These calculated values have been blurred a little, so none is exact

crystal, symmetry, case, theory, remark, result
zinc blende GaSb, F-43m, "V_Ga-mediated Zn_Ga diffusion, q = -4", approximate r²SCAN, "The guest and the vacancy have formal charges of one sign, so they may repel, and be kept together only by the definition", migration barrier (in all three dimensions) 2.02 eV
fcc Rh, Fm-3m, V_Rh-mediated Si_Rh diffusion, approximate r²SCAN, -, migration barrier (in all three dimensions) 0.95 eV
wurtzite AlN, P6_3mc, "W_i migration, q = +2, unpaired electrons: 2", approximate r²SCAN, -, migration barrier (within the (0 0 1) plane) 2.05 eV
hexagonal BN, P6_3/mmc, "Fe_i migration, q = 0, unpaired electrons: 2", approximate r²SCAN, -, migration barrier (within the (0 0 1) plane) 1.24 eV
bulk 2H-WSe2, P6_3/mmc, "Br_i migration, q = -1", approximate HSE06, "r2SCAN's barrier changed by -0.36 eV from the smaller supercell to the larger, so it may not be converged in the cell's size", migration barrier (within the (0 0 1) plane) 1.94 eV
HfZrO4, Pc, "Sb migration by the interstitial mechanism, ordered ferroelectric, charge +5", approximate HSE06, "The r2SCAN search in the smaller supercell gave a path whose top lies 0.3 eV above this path's highest saddle in that same cell; In r2SCAN the search met a form with two or more host atoms on other elements' sites, 2.4 eV under the path's top", migration barrier (within the (0 1 0) plane) 2.91 eV
ZnSe, F-43m, "Hf migration by the interstitial mechanism, zinc-blende, charge +4", approximate r²SCAN, "In r2SCAN a form with the displaced host atom further from the guest, or the host further rearranged, lies up to 0.1 eV below the lowest compact form", migration barrier (in all three dimensions) 0.82 eV
θ-Al2O3, C2/m, "Ni_i migration, q = 0", approximate r²SCAN, -, migration barrier (along [0 1 0]) 0.22 eV
zinc blende CdTe, F-43m, "N_i migration, q = 0, unpaired electrons: 1", approximate r²SCAN, "The search reached its limit of time before it had tried every likely hop, so a lower path is likelier than usual", migration barrier (in all three dimensions) 0.52 eV
bcc Mo, Im-3m, V_Mo-mediated Cr_Mo diffusion, approximate r²SCAN, -, migration barrier (in all three dimensions) 1.62 eV
HfO2, P21/c, "Fe migration by the interstitial mechanism, monoclinic, charge +3, unpaired electrons: 3", approximate r²SCAN, "If the spin changes on the way, to 5 unpaired electrons, the barrier in r2SCAN could be as low as 3.09 eV; If the spin changes on the way, to 5 unpaired electrons, the barrier in HSE06 could be as low as 2.86 eV", migration barrier (in all three dimensions) 3.43 eV
zinc blende InP, F-43m, "Sb_i migration, q = +1", approximate r²SCAN, -, migration barrier (in all three dimensions) 1.3 eV